Calculated results with some random noise added

β-Ga2O3 [C2/m], N_O-Ti_Ga pair / approximate HSE06 (remark: N_O–Ti_Ga(+5) may not be converged; N_O–Ti_Ga(+4) may not be converged; the host may rearrange around N_O–Ti_Ga(+5)) / +5/+4 level, VBM-referenced: 0.55 eV
monoclinic HfO2, N on O's site next to a vacancy of O / approximate HSE06 / thermodynamic +3/+1 level above the valence band: 1.31 eV
zircon-type HfSiO4, B_Si-Ti_Hf pair / approximate HSE06 / 0/-1 thermodynamic level (from VBM): 1.04 eV
wurtzite GaN, Li on Ga's site next to Zn on Ga's site / approximate HSE06 / energy of the -2/-3 transition above the valence band top: 2.29 eV
4H-SiC [P63mc], complex of B on the C site and Be substituting for Si / approximate HSE06 (remark: B_C–Be_Si can rearrange into a lower defect) / location of ε(-1/-2) above the valence band edge: 1.68 eV
zinc-blende SiGe [F-43m], V_Ge-O_i complex, an ordered alloy / approximate HSE06 (remark: the host may rearrange around v_Ge–O_i(-1); v_Ge–O_i(-2) can rearrange into a lower defect; the host may rearrange around v_Ge–O_i(-2); v_Ge–O_i can rearrange into a lower defect) / transition level above valence band (-1/-2): 0.54 eV